| crystal | space group | functional | zero-frequency electronic refractive index |
|---|---|---|---|
| Zn2Si2SnGe3O10 | P4mm | ML-r²SCAN+rVV10 shifted to the HSE06 gap | 1.99 |